Estimates, from a fitted model

Columns: ML-estimated energy gap [electronvolts]; ML-estimated bulk modulus [GPa]; ML-estimated melting point [K]; ML-estimated ΔH_f [eV/atom]; ML-estimated highest phonon frequency [cm⁻¹]
strontium lead selenide (Sr0.25Pb0.75Se) (No. 225), 0.79, 50.0, 1400, -0.91, 99.2
As1.98N0.02O3, 3.89, 19.4, 600, -1.35, 876
AlAs0.997N0.003, 2.14, 74, 2000, -0.59, 382
CsPCdS3, 3.08, 21.1, 970, -0.85, 504
Si0.99Ge0.01Te2, 1.60, 18.0, 850, -0.17, 405
silver dysprosium selenide (AgDySe2), 1.76, 56, 1400, -1.36, 187
Ge0.5Si0.5O2, 6.80, 45.4, 1400, -2.56, 1077
ZnOP0.0784V0.0016, 3.21, 136, 1800, -1.81, 673
cesium calcium platinum iodide (Cs6Ca2Pt3I22), 1.40, 12.8, 770, -1.04, 192
molybdenum tungsten sulfide (Mo0.23W0.77S2), 2.07, 57, 1600, -0.91, 464
BaLaCu0.99Ag0.01Te3, 1.48, 36.6, 1400, -1.47, 159
Na1.2Li0.8Cd3Si4O12, 5.03, 88, 1400, -2.53, 1036
ErLaW2O9, 3.93, 119, 1700, -2.95, 924
CuZnSbSe3, 1.15, 41.6, 940, -0.44, 228
lithium ytterbium praseodymium oxide (LiYb4PrO8), 4.06, 130, 2200, -3.54, 685
calcium lutetium niobium oxide (Ca2LuNbO6), 3.96, 150, 2500, -3.42, 780